Machine-learning estimates for materials that may not exist (not calculations).

[ML-r²SCAN+rVV10 with HSE06 band edges] Ba (110)/Ta₂O₅ (111) stack: n-type Schottky barrier = 0.42 eV
[ML-r²SCAN+rVV10 with HSE06 band edges] Ru(0001) on CaTiO3(001) (orthorhombic perovskite structure): n-type Schottky barrier = 0.29 eV
[ML-r²SCAN+rVV10 with HSE06 band edges] CuZn (110)/Al₂SiO₅ (101) stack: n-type Schottky barrier = 2.83 eV
[ML-r²SCAN+rVV10 with HSE06 band edges] Tl (0001)/LaScO₃ (100) stack: n-type Schottky barrier = 2.28 eV
[ML-r²SCAN+rVV10 with HSE06 band edges] W (110)/WO₃ (001) stack: n-type Schottky barrier = 0.04 eV
[ML-r²SCAN+rVV10 with HSE06 band edges] Cu(001) on SnO2(110) (rutile structure): n-type Schottky barrier = -0.17 eV
[ML-r²SCAN+rVV10 with HSE06 band edges] Au (111)/Sc₂O₃ (110) stack: n-type Schottky barrier = 3.21 eV
[ML-r²SCAN+rVV10 with HSE06 band edges] W (110)/V₂O₅ (001) stack: n-type Schottky barrier = 0.37 eV
[ML-r²SCAN+rVV10 with HSE06 band edges] Mo(110) on ZnTiO3(0001) (ilmenite structure): n-type Schottky barrier = 1.08 eV
[ML-r²SCAN+rVV10 with HSE06 band edges] Rh (111)/CaTiO₃ (100) stack: n-type Schottky barrier = 0.44 eV
[ML-r²SCAN+rVV10 with HSE06 band edges] Zn(0001) on LaScO3(010) (orthorhombic perovskite structure): n-type Schottky barrier = 2.55 eV
[ML-r²SCAN+rVV10 with HSE06 band edges] Mo (110)/YF₃ (001) stack: n-type Schottky barrier = 3.73 eV
[ML-r²SCAN+rVV10 with HSE06 band edges] CoAl(110) on Mg-ended KMgF3(001) (cubic perovskite structure): n-type Schottky barrier = 4.51 eV
[ML-r²SCAN+rVV10 with HSE06 band edges] CuZn(110) on ZrO2(210) (polar orthorhombic hafnia structure): n-type Schottky barrier = 1.96 eV
[ML-r²SCAN+rVV10 with HSE06 band edges] Rh (111)/PbO (001) stack: n-type Schottky barrier = 0.80 eV
[ML-r²SCAN+rVV10 with HSE06 band edges] Ta (110)/CaWO₄ (001) stack: n-type Schottky barrier = 1.18 eV
[ML-r²SCAN+rVV10 with HSE06 band edges] RuAl (110)/Zr-terminated SrZrO₃ (010) stack: n-type Schottky barrier = 2.04 eV
[ML-r²SCAN+rVV10 with HSE06 band edges] CuPd (110)/LiCl (001) stack: n-type Schottky barrier = 4.14 eV
[ML-r²SCAN+rVV10 with HSE06 band edges] Pb (001)/MgSiN₂ (100) stack: n-type Schottky barrier = 3.28 eV
[ML-r²SCAN+rVV10 with HSE06 band edges] Re(0001) on PbWO4(001) (scheelite structure): n-type Schottky barrier = 1.53 eV
[ML-r²SCAN+rVV10 with HSE06 band edges] Pd(111) on SnO2-ended BaSnO3(001) (cubic perovskite structure): n-type Schottky barrier = 0.60 eV
[ML-r²SCAN+rVV10 with HSE06 band edges] Bi (0001)/Sb₂O₃ (100) stack: n-type Schottky barrier = 1.35 eV
[ML-r²SCAN+rVV10 with HSE06 band edges] Mo (110)/polar orthorhombic hafnia-structured ZrO₂ (100) stack: n-type Schottky barrier = 1.37 eV
[ML-r²SCAN+rVV10 with HSE06 band edges] Ba(110) on LiTaO3(11−20) (lithium niobate structure): n-type Schottky barrier = 0.50 eV